Surrogate-model predictions

[surrogate r2SCAN+rVV10] LaRh2(100)/hexagonal La(0001): W_sep = 3.15 J m-2
[surrogate r2SCAN+rVV10] PrHg(110)/MoN(10-10): W_sep = 2.85 J m-2
[surrogate r2SCAN+rVV10] TbZn(110)/Ni3C(01-12): W_sep = 3.7 J m-2
[surrogate r2SCAN+rVV10] P6/mmm NbB2(10-11) on Pm-3n Cr3Si(110): W_sep = 4.86 J m-2